Estimated by a model fitted to DFT

formula	functional	remark	ideal work of separation (W_sep) [J/m2]
P-3m1 Zr5Te6(10-10) on Pnma Ni2Ge(100)	surrogate r2SCAN+rVV10	-	1.89
fcc Pt (110)/rhombohedral LaAlO₃ (011̄2) interface	surrogate r2SCAN+rVV10	this method failed a lab check: work of separation	1.93
fcc Co (100)/rhombohedral NiCl₂ (0001) interface	surrogate r2SCAN+rVV10	this method failed a lab check: work of separation	0.22
MAX-phase Ti₂AlN (0001)/hexagonal K₃Sb (0001) interface	surrogate r2SCAN+rVV10	this method failed a lab check: work of separation	0.84
hexagonal SrAgP (101̄2)/rhombohedral Bi₂Te₃ (0001) interface	surrogate r2SCAN+rVV10	-	0.65
marcasite-type CuSe₂ (010)/A15 Nb₃Te (100) interface	surrogate r2SCAN+rVV10	-	3.09
hexagonal BaAg₅ (0001)/cubic HfB₁₂ (111) interface	surrogate r2SCAN+rVV10	-	2.6
tetragonal CuAu (101)/tetragonal BaO₂ (001) interface	surrogate r2SCAN+rVV10	this method failed a lab check: work of separation	0.76